Estimates from a network trained on simulations.

ML-r²SCAN run on Li4La3PuS8 in R-3m finished: cell volume per atom = 23 Å3/atom
ML-r²SCAN run on SrZrV2Se8 in P-3m1 finished: cell volume per atom = 28 Å3/atom
ML-r²SCAN run on Ti3Zn in P4/mmm finished: cell volume per atom = 16 Å3/atom
ML-r2SCAN+rVV10 run on TaIrRuWSe9 in P4bm finished: cell volume per atom = 22 Å3/atom
ML-r²SCAN run on Y3In4Ge2 in C2/m finished: cell volume per atom = 25 Å3/atom
ML-r2SCAN+rVV10 run on Zn2LuSbTe6 in R3 finished: cell volume per atom = 32 Å3/atom
ML-r2SCAN+rVV10 run on PuAsPH2O6 in R-3 finished: cell volume per atom = 13 Å3/atom
ML-HSE06+D3 run on AlSb15Br48 in Cm finished: cell volume per atom = 32 Å3/atom
ML-r2SCAN+U run on PdRuO4 in P21/c finished: cell volume per atom = 10 Å3/atom
ML-r2SCAN+U run on Ag2MnF6 in C2/m finished: cell volume per atom = 14 Å3/atom
ML-r²SCAN run on LiGdMg6Ga8Rh8O32 in P1 finished: cell volume per atom = 11 Å3/atom
ML-r²SCAN run on Cs3Na2MnF9 in P-3m1 finished: cell volume per atom = 17 Å3/atom
ML-r2SCAN+U run on Fe3H9S2O15 in P1 finished: cell volume per atom = 9.6 Å3/atom
ML-r²SCAN run on GdB2C2 in P4/mbm finished: cell volume per atom = 11 Å3/atom
ML-HSE run on Li3PaS4 in I4/mmm finished: cell volume per atom = 19 Å3/atom
ML-GGA-PBEsol run on Sr2Ta3Ti2Pd in R3m finished: cell volume per atom = 22 Å3/atom